Machine-learning estimates, not calculations

Calculations on magnesium fluoride (100) covered by Ba₂ZnN₂(101) with ML-r²SCAN+rVV10 yield a W_sep of 0.32 J m-2. With ML-r²SCAN+rVV10, we obtain for vanadium nitride (100) covered by molybdenum diboride (101̄1) a W_sep of 2.75 J m-2. Calculations on Nb₆C₅(111̄) covered by YbIn(110) with ML-r²SCAN+rVV10 yield a W_sep of 2.88 J m-2. With ML-r²SCAN+rVV10, we obtain for titanium disilicide (010) (Cmcm) covered by hafnium ditelluride (0001) a W_sep of 1.19 J m-2. With ML-r²SCAN+rVV10, we obtain for NaScO₂(101̄4) covered by platinum digermanide (010) (remark: this method failed a lab check: work of separation) a W_sep of 0.55 J m-2. Calculations on pentatungsten trisilicide (100) covered by tantalum arsenide (103) with ML-r²SCAN+rVV10 yield a W_sep of 2.3 J m-2. Calculations on sodium(110) covered by tantalum arsenide (101) with ML-r²SCAN+rVV10 yield a W_sep of 1.58 J m-2. With ML-r²SCAN+rVV10, we obtain for BaAu₂P₄(001) covered by VNi₃(101) (remark: this method failed a lab check: work of separation) a W_sep of 3.88 J m-2. With ML-r²SCAN+rVV10, we obtain for I4/m Hf5Te4(110) on Pnma CaH2(011) (remark: this method failed a lab check: work of separation) a W_sep of 0.94 J m-2. Calculations on zinc gallate (100) covered by TmAu(111) with ML-r²SCAN+rVV10 (remark: this method failed a lab check: work of separation) yield a W_sep of 3.51 J m-2. With ML-r²SCAN+rVV10, we obtain for magnesium orthosilicate (010) covered by distrontium silicide (100) a W_sep of 1.81 J m-2. With ML-r²SCAN+rVV10, we obtain for Pm-3m LaZn(100) on I4/mcm Mo2B(001) a W_sep of 3.84 J m-2. Calculations on Fm-3m CoSi2(110) on Pm-3m ZrRh3(100) with ML-r²SCAN+rVV10 yield a W_sep of 4.53 J m-2. With ML-r²SCAN+rVV10, we obtain for Rb₂Se₃(010) covered by TiRu(100) (remark: this method failed a lab check: work of separation) a W_sep of 2.18 J m-2. With ML-r²SCAN+rVV10, we obtain for Sc₅Ge₃(101̄0) covered by aluminum diboride (0001) a W_sep of 3.77 J m-2. With ML-r²SCAN+rVV10, we obtain for hafnium nitride (100) covered by titanium silicon carbide (0001) a W_sep of 2.95 J m-2. Calculations on dysprosium dihydride (110) covered by vanadium nitride (100) with ML-r²SCAN+rVV10 yield a W_sep of 1.72 J m-2. With ML-r²SCAN+rVV10, we obtain for I4/mmm Ca4As2O(001) on F-43m InAs(100) a W_sep of 0.93 J m-2. With ML-r²SCAN+rVV10, we obtain for SrSn(111) covered by trichromium silicide (110) a W_sep of 2.33 J m-2. Calculations on P63/mmc Ta4AlC3(0001) on P3221 CaIr2P2(0001) with ML-r²SCAN+rVV10 (remark: this method failed a lab check: work of separation) yield a W_sep of 3.68 J m-2. Calculations on chromium dioxide (100) covered by copper germanium telluride (010) with ML-r²SCAN+rVV10 yield a W_sep of 0.9 J m-2. Calculations on niobium diboride (101̄1) covered by TmIn₃(111) with ML-r²SCAN+rVV10 yield a W_sep of 2.11 J m-2. With ML-r²SCAN+rVV10, we obtain for CuAl(001) covered by YGa₂(0001) a W_sep of 2.9 J m-2. With ML-r²SCAN+rVV10, we obtain for NaInSe₂(101̄4) covered by dititanium nitride (111) (remark: this method failed a lab check: work of separation) a W_sep of 2.13 J m-2.